Values estimated by a neural network (not calculations).

ML-r²SCAN+rVV10 run on amorphous Ta64W15Al13Zr8 oxide (remark: a learned potential made the glass) finished: mass per unit volume = 6.59 g cm⁻³
ML-r²SCAN+rVV10 run on a-Zn0.49Si0.17In0.17W0.17O1.595 (remark: a learned potential made the glass) finished: mass per unit volume = 5.60 g cm⁻³
ML-r²SCAN+rVV10 run on amorphous Ge13Ga5Te38Se44 (remark: a learned potential made the glass) finished: mass per unit volume = 4.91 g cm⁻³
ML-r²SCAN+rVV10 run on amorphous H94B6 oxynitride with 81% N (remark: a learned potential made the glass) finished: mass per unit volume = 3.23 g cm⁻³